Rough figures, taken from calculations and perturbed at random

With approximate HSE06, we obtain for Ti on the Hf sublattice as a nearest neighbour of substitutional In on the Hf site in monoclinic HfO2 a transition level above valence band (0/-1) of 0.99 eV.

With approximate HSE06, we obtain for N on C's site next to a vacancy of Si in 3C-SiC a transition level below conduction band (0/-1) of 1.04 eV.

Calculations on diffusing He interstitials in charge state 0 in Al2O3 (corundum) with approximate r2SCAN yield a migration barrier (in all three dimensions) of 2 eV.

With approximate HSE06, we obtain for a complex of substitutional fluorine on the oxygen sublattice and nitrogen in place of one oxygen atom in Si2N2O (Cmc21) (remark: the host may rearrange around F_O(0)) a charge-neutral pair binding energy of 3.12 eV.

With approximate HSE06, we obtain for S on Si's site next to interstitial Ni in silicon (remark: S_Si–Ni_i(-1) has rearranged away from the named sites) a 0/-1 thermodynamic level (from VBM) of 1.38 eV.

With approximate r2SCAN, we obtain for Nb_Ir with a neighbouring V_Ir in Ir (Fm-3m) (fcc) an activation energy for migration (in all three dimensions) of 2.25 eV.

Calculations on the 0 state of interstitially diffusing Pd in Y3Al5O12 (garnet) with approximate r2SCAN yield a migration enthalpy (in all three dimensions) of 0.46 eV.

Calculations on a vacancy of O next to interstitial H in rutile TiO2 with approximate HSE06 (remark: sensitive to the host's soft mode; v_O–H_i(+3) may not be converged; the atom fills the vacancy) yield a transition level above valence band (+3/+1) of 2.48 eV.

Calculations on a complex of one P atom in place of a host Si atom and P occupying one Si site at nearest-neighbour separation in α-quartz SiO2 with approximate HSE06 (remark: the host may rearrange around P_Si–P_Si(-2)) yield a fixed-charge binding energy (q = -2) of 1.12 eV.

Calculations on O in place of one F atom beside substitutional O on the F sublattice in fluorite CaF2 with approximate HSE06 yield an energy of the +2/+1 transition above the valence band top of 2.18 eV.

With approximate HSE06, we obtain for a vacancy on the O site paired with the Si vacancy in hafnon, HfSiO4 (remark: v_O–v_Si(+2) can rearrange into a lower defect; the host may rearrange around v_O–v_Si(+2); the host may rearrange around v_O–v_Si(+1); v_O–v_Si can rearrange into a lower defect) a distance of the +2/+1 level below the conduction band of 6.57 eV.

Calculations on O substituting for N immediately neighbouring substitutional C on the N site in wurtzite AlN with approximate HSE06 yield a pair binding energy at total charge +2 of -0.26 eV.

Calculations on C on Ga's site next to Mg on Ga's site in wurtzite GaN (P63mc) with approximate HSE06 yield a pair binding energy for a Fermi level at the conduction band's bottom of 0.61 eV.

With approximate HSE06, we obtain for vacancy-mediated Nb_Ge (V_Ge partner) [-3] in rutile GeO2 an energy barrier for diffusion (excluding formation) (along [0 0 1]) of 4.29 eV.

Calculations on the Bi_Ge-Ga_Ge pair in germanium with approximate HSE06 yield a pair binding energy for a Fermi level at mid-gap of 0.26 eV.

Calculations on diffusing Cl interstitials in charge state -1 in La2O3 (P-3m1) (hexagonal) with approximate r2SCAN (remark: In r2SCAN a form with the displaced host atom further from the guest, or the host further rearranged, lies up to 0.4 eV below the lowest compact form) yield a rate-limiting migration barrier (within the (0 0 1) plane) of 0.42 eV.

With approximate HSE06, we obtain for the N_O-Sb_Sn complex in rutile SnO2 (remark: N_O–Sb_Sn(+6) may not be converged; the host may rearrange around N_O–Sb_Sn(+6)) a ε(+6/+1) above the valence band maximum of 0.53 eV.

Calculations on the Sn monovacancy and the Sn vacancy side by side in alpha-SnO (P4/nmm) with approximate HSE06 (remark: the host may rearrange around v_Sn–v_Sn(-2)) yield a binding energy for E_F pinned at the valence band's top of -0.29 eV.

With approximate r2SCAN, we obtain for diffusing Pt interstitials carrying total charge 0 in bixbyite Y2O3 an activation energy for migration (in all three dimensions) of 1.4 eV.

With approximate HSE06, we obtain for the P_S-V_Mo pair in 2H-MoS2 (P63/mmc) (remark: P_S–v_Mo(-1) can rearrange into a lower defect; P_S–v_Mo can rearrange into a lower defect) a binding energy at E_F = mid-gap of 1.21 eV.

With approximate HSE06, we obtain for the first-neighbour pair formed by the Zn-on-In substitution and a single Hf atom replacing In in bixbyite In2O3 a transition level above valence band (+1/0) of 0.09 eV.

Calculations on the Al_Hf-F_O pair in Hf0.5Zr0.5O2 in hafnia's polar orthorhombic form, with Hf and Zr in alternate (001) planes with approximate HSE06 yield an energy of the +1/0 transition above the valence band top of 0.28 eV.

Calculations on the Cl_O-Zn_Cu complex in cuprite Cu2O with approximate HSE06 (remark: Cl_O–Zn_Cu(+2) is lower with its parts further apart) yield a CBM-referenced depth of ε(+2/+1) of 1.82 eV.

Calculations on a vacancy on the Mg sublattice and substitutional N on the O site side by side in rock-salt MgO with approximate HSE06 (remark: N_O–v_Mg(+3) can rearrange into a lower defect; N_O–v_Mg can rearrange into a lower defect) yield a transition level above valence band (+3/+1) of 1.19 eV.

Calculations on O on S's site next to a vacancy of W in 2H-WS2 (P63/mmc) with approximate HSE06 yield a -1/-2 thermodynamic level (from VBM) of 0.7 eV.

Calculations on Ge in interstitial configuration in charge state 0 in BN (hexagonal, unpaired electrons: 2) with approximate HSE06 yield a kinetic barrier to long-range diffusion (within the (0 0 1) plane) of 0.3 eV.

Calculations on interstitial ruthenium diffusion in ZrO2 (P21/c) (monoclinic, charge +4, unpaired electrons: 2) with approximate HSE06 yield an activation energy for migration (along [1 0 1]) of 3.1 eV.